Approximate values from a learned model for materials that may not exist (not first-principles results):

1L-BiOBr/PtTe interface | ML-r²SCAN+rVV10 with HSE06 band edges (remark: this method failed a lab check) | electron barrier height -0.04 eV
Sr8SbAs5 in C2 | ML-r²SCAN+rVV10 | predicted energy band gap 0.10 eV
BeZn₃Si₄B₈N₁₆ in Cc | ML-r²SCAN | effective mass of electrons 0.64 m_0
Sc2Ni6B in P63 | ML-r²SCAN | intraband plasma frequency 2.75 eV
Cu₅Si in P6̄2m, (112̄1) surface plane | ML-r²SCAN | specific surface energy 1.40 J m-2
Y₃Ni₂Si₄ in C2/m | ML-r²SCAN | modulus of rigidity (G) 69 GPa
ordered Mg₀.₅Zn₀.₅O in Pna2₁, Li-for-Mg substitution (Li_Mg) | an ML model of the study of a defect (r²SCAN, against HSE06's band edges) (remark: further charges may be stable) | defect formation energy at mid-gap under the most favorable growth conditions 0.72 eV
Ti₅Co₆Ge₂Mo₅Ir₆ in Cmmm | ML-r²SCAN | modulus of rigidity (G) 112 GPa